Formula & Symmetry & Case & Method & Remark & Ionization potential (IP) [eV] \\
\hline
rhombohedral SrZr$_{4}$(AsO$_{4}$)$_{6}$(10$\bar{1}$4) & R$\bar{3}$, No. 148 & from the bulk band edges & ML-r2SCAN & - & 7.7 \\
monoclinic Cs$_{2}$GeSe$_{4}$(201) & C2/m, No. 12 & from the bulk band edges & ML-r2SCAN & - & 4.5 \\
orthorhombic K$_{2}$SiP$_{2}$(010) & Ibam, No. 72 & from the bulk band edges & ML-HSE06 & - & 2.8 \\
rhombohedral YZnAsS(02$\bar{2}$1) & R$\bar{3}$m, No. 166 & from the bulk band edges & ML-HSE06 & - & 4.7 \\
Cu2F5 & P-1 & (001) surface, from the bulk band edges & ML-r2SCAN & - & 8.4 \\
monoclinic ZnAlBS$_{4}$(100) & P2$_{1}$, No. 4 & from the bulk band edges & ML-HSE06 & - & 7.4 \\
orthorhombic CsDyCdSe$_{3}$(131) & Cmcm, No. 63 & from the bulk band edges & ML-r2SCAN+rVV10 & 4f levels left out & 5.1 \\
orthorhombic LiLaS$_{2}$(010) & Pna2$_{1}$, No. 33 & from the bulk band edges & ML-HSE06 & - & 6.1 \\
rhombohedral KRbO$_{2}$(10$\bar{1}$1) & R$\bar{3}$m, No. 166 & from the bulk band edges & ML-HSE06 & - & 2.6 \\
Sr2SmCu2NbO8 & I4/mcm & (112) surface, from the bulk band edges & ML-r2SCAN & 4f levels left out & 5.4 \\
cubic ZnTiF$_{6}$(331) & Fm$\bar{3}$m, No. 225 & from the bulk band edges & ML-r2SCAN & - & 10.3 \\
monoclinic ZnCrO$_{4}$(201) & C2/m, No. 12 & from the bulk band edges & ML-HSE06 & - & 8.7 \\
orthorhombic Cu$_{2}$SeO$_{4}$(120) & Pca2$_{1}$, No. 29 & from the bulk band edges & ML-HSE06 & - & 7.0 \\
orthorhombic AgAc$_{2}$HO$_{3}$(010) & Immm, No. 71 & from the bulk band edges & ML-HSE06 & - & 4.9 \\
monoclinic In$_{4}$SnO$_{8}$(101) & C2/m, No. 12 & from the bulk band edges & ML-r2SCAN & - & 7.3 \\
orthorhombic Ag$_{2}$SiO$_{3}$(001) & P2$_{1}$2$_{1}$2$_{1}$, No. 19 & from the bulk band edges & ML-HSE06 & - & 6.3 \\